Ti₇B₁₀N₂ [P-6m2, No. 187]
functional: ML-HSE06
predicted band gap: 0.00 eV

Hf₃Fe₄B₄C₃ [I4/mmm, No. 139]
functional: ML-r2SCAN
remark: without LO-TO splitting
highest zone-center phonon frequency: 1138 cm⁻¹

Ca2MgIn2Al7 [R-3m], (0001) surface
functional: ML-r2SCAN
work function: 3.72 eV

Mg₃Au₂ [R-3, No. 148], Mg diffusing interstitially, path: the easiest
functional: ML-r2SCAN on a learned potential's paths
migration barrier: 0.32 eV

Er₂Se₂Te [Pnma, No. 62], antisite Se on the Te sublattice (Se_{Te}), in the growth that favours it most
functional: ML-r2SCAN+rVV10 with HSE06 band edges
remark: further charges may be stable
formation energy with Fermi level in mid gap: 0.06 eV

CaSnO3/K0.5Ag0.5Ta0.25Nb0.75O3 on SrTiO3(001)
functional: an ML model of a dielectric-dependent hybrid + SOC
remark: this method failed a lab check
hole barrier from the first layer into the second: -1.20 eV

amorphous SiO₂–HfO₂ dielectric stack incorporating a layer of Lu–Tm–O with cation fractions of 75% Lu and 25% Tm
functional: ML-r2SCAN
remark: a learned potential made the glass; this method failed a lab check; the HfO2 is largely crystalline
threshold shift: -0.234 V

Sr4In4Ni8Sn3 [P-4m2]
functional: ML-r2SCAN
plasma frequency: 3.58 eV

NbV₅Mo₂ [I4/mmm, No. 139], (001) slab
functional: ML-PBEsol
work function: 3.84 eV

film of largely disordered SrZr on a-ZrO₂
functional: ML-r2SCAN
remark: a learned potential made the glass
unrelaxed work of separation: 3.89 J/m²

a-Ga₂O₃-Al₂O₃-In₂O₃ (molar ratio 40:38:22)
functional: ML-r2SCAN
remark: a learned potential made the glass
static dielectric constant: 11.2

film of Sr (001) on monoclinic tungsten trioxide-type WO₃ (010)
functional: ML-r2SCAN+rVV10
remark: this method failed a lab check
work of separation: 2.84 J/m²

K₂Sb₄S₇ [R-3m, No. 166], (10-14) slab
functional: an ML model of the study of adsorption in HSE06 (starting from r2SCAN's structures)
adsorption energy of O by HSE06: 1.67 eV

SrₓCa₁₋ₓSnO₃ (x = 0.5)/SrHfO₃, (001) orientation, at the in-plane lattice constant of SrSnO₃
functional: an ML model of a dielectric-dependent hybrid + SOC
remark: this method failed a lab check
hole barrier from the first layer into the second: -0.19 eV

a-SiO₂-ZrO₂-GeO₂ (molar ratio 52:31:17)
functional: ML-r2SCAN+rVV10
remark: a learned potential made the glass
density: 3.36 g/cm³

Ca2Mg10In3Cu2Rh10 [P4mm]
functional: ML-r2SCAN
bulk modulus: 91 GPa

amorphous Si72Mg10Al10Sc8 oxide
functional: ML-r2SCAN
remark: a learned potential made the glass
formation energy: -2.98 eV/atom

monolayer MoTe2 on Zn(0001)
functional: ML-r2SCAN+rVV10 with HSE06 band edges
remark: this method failed a lab check
electron barrier: 0.49 eV

ScMgPd14 [P4/mmm]
functional: ML-r2SCAN
shear modulus: 51 GPa

As₂AlSbO₆ [Fm-3m, No. 225], (100) slab
functional: ML-r2SCAN
ionization potential: 5.89 eV

Sb [R-3m], dilute As solute
functional: ML-r2SCAN+rVV10
heat of solution from its element: 0.11 eV

Sr₃BCPCl₂ [Pnma, No. 62]
functional: ML-r2SCAN
mean electron effective mass: 0.77 electron masses

CsRbOsF6 [P312]
functional: ML-HSE06
predicted band gap: 2.31 eV

film of Ag (001) on rock salt-type VN (110)
functional: ML-r2SCAN+rVV10
remark: this method failed a lab check
work of separation: 1.95 J/m²